Estimated by a model fitted to DFT

[ML-estimated r2SCAN+rVV10] Fm-3m HgPo(100) on P42/nmc HfO2(101) (remark: this method failed a lab check: work of separation): work of separation W_sep = 0.48 J/m²
[ML-estimated r2SCAN+rVV10] hexagonal Ni3N (0001) covered by tetragonal Gd2BiO2 (101): work of separation W_sep = 1.96 J/m²
[ML-estimated r2SCAN+rVV10] interface between Au (001) and orthorhombic perovskite-type YAlO3 (100) (remark: this method failed a lab check: a work of adhesion's change between two substrates): work of separation W_sep = 1.01 J/m²
[ML-estimated r2SCAN+rVV10] tetragonal Nb3B2 (111) covered by tetragonal Zr2Ni (110): work of separation W_sep = 4.64 J/m²
[ML-estimated r2SCAN+rVV10] TiN(001) on YF3(001) (β-YF3 structure) (remark: this method failed a lab check: a work of adhesion's change between two substrates): work of separation W_sep = 1.02 J/m²
[ML-estimated r2SCAN+rVV10] Al(001) on Mo2N(001) (anti-anatase structure) (remark: this method has passed no lab check, and failed one on pairs that react): work of separation W_sep = 2.91 J/m²
[ML-estimated r2SCAN+rVV10] cubic TiW (110) [bcc (110)] covered by hexagonal Zr (10-11): work of separation W_sep = 3.91 J/m²
[ML-estimated r2SCAN+rVV10] cubic NbRuSb (110) covered by cubic SrO (100): work of separation W_sep = 1.13 J/m²
[ML-estimated r2SCAN+rVV10] tetragonal GeO2 (110) covered by trigonal Ag2F (01-11) (remark: this method failed a lab check: work of separation): work of separation W_sep = 1.78 J/m²
[ML-estimated r2SCAN+rVV10] cubic LaCd (110) covered by cubic Ba3SnO (100): work of separation W_sep = 1.34 J/m²
[ML-estimated r2SCAN+rVV10] interface between Al (001) and C40-type NbSi2 (11−21) (remark: this method has passed no lab check, and failed one on pairs that react): work of separation W_sep = 2.58 J/m²
[ML-estimated r2SCAN+rVV10] orthorhombic Ga (111) covered by cubic FeCo (110): work of separation W_sep = 3.46 J/m²
[ML-estimated r2SCAN+rVV10] tetragonal Sr4P2O (001) covered by hexagonal NbN (10-12) (remark: this method failed a lab check: work of separation): work of separation W_sep = 1.96 J/m²
[ML-estimated r2SCAN+rVV10] monoclinic NbSb2 (001) covered by hexagonal PtSb (10-10): work of separation W_sep = 1.81 J/m²
[ML-estimated r2SCAN+rVV10] tetragonal Ir3Si (001) covered by hexagonal Ru (0001): work of separation W_sep = 5.54 J/m²
[ML-estimated r2SCAN+rVV10] trigonal MgBr2 (0001) covered by cubic ScPt (111) (remark: this method failed a lab check: work of separation): work of separation W_sep = 0.51 J/m²
[ML-estimated r2SCAN+rVV10] cubic K (110) covered by cubic Al (100): work of separation W_sep = 0.77 J/m²
[ML-estimated r2SCAN+rVV10] cubic NiO (100) covered by rhombohedral PtCoO2 (01-12) (remark: this method failed a lab check: work of separation): work of separation W_sep = 1.99 J/m²
[ML-estimated r2SCAN+rVV10] cubic PbSe (100) covered by cubic ZnSe (110): work of separation W_sep = 0.29 J/m²
[ML-estimated r2SCAN+rVV10] cubic Rb2Te (111) covered by trigonal HfS2 (0001): work of separation W_sep = 0.29 J/m²
[ML-estimated r2SCAN+rVV10] orthorhombic CaSO4 (010) covered by cubic HfRu (100) (remark: this method failed a lab check: work of separation): work of separation W_sep = 0.74 J/m²
[ML-estimated r2SCAN+rVV10] cubic LiI (111) covered by hexagonal MoC (11-20) (remark: this method failed a lab check: work of separation): work of separation W_sep = 0.87 J/m²
[ML-estimated r2SCAN+rVV10] cubic Ag (100) covered by orthorhombic YGe (111): work of separation W_sep = 1.84 J/m²
[ML-estimated r2SCAN+rVV10] cubic LaBi (100) covered by tetragonal HfSiS (001): work of separation W_sep = 0.49 J/m²
[ML-estimated r2SCAN+rVV10] hexagonal BeO (11-20) covered by rhombohedral Ca2PI (10-14): work of separation W_sep = 0.47 J/m²
[ML-estimated r2SCAN+rVV10] hexagonal YB2 (10-10) covered by orthorhombic Cu2GeTe3 (010): work of separation W_sep = 2.04 J/m²
[ML-estimated r2SCAN+rVV10] orthorhombic Si2N2O (010) covered by rhombohedral KNdTe2 (10-14): work of separation W_sep = 1.52 J/m²
[ML-estimated r2SCAN+rVV10] tetragonal BaS3 (101) covered by rhombohedral Sr2NI (0001): work of separation W_sep = 0.31 J/m²
[ML-estimated r2SCAN+rVV10] cubic YZn (110) covered by hexagonal Hf (0001): work of separation W_sep = 2.89 J/m²
[ML-estimated r2SCAN+rVV10] I4/mcm BaTe2(112) on P-3m1 La2O3(0001): work of separation W_sep = 0.72 J/m²
[ML-estimated r2SCAN+rVV10] cubic RuAl (110) covered by tetragonal Pt2Si (112): work of separation W_sep = 3.65 J/m²
[ML-estimated r2SCAN+rVV10] orthorhombic IrSi (101) covered by tetragonal MoSi2 (001): work of separation W_sep = 3.3 J/m²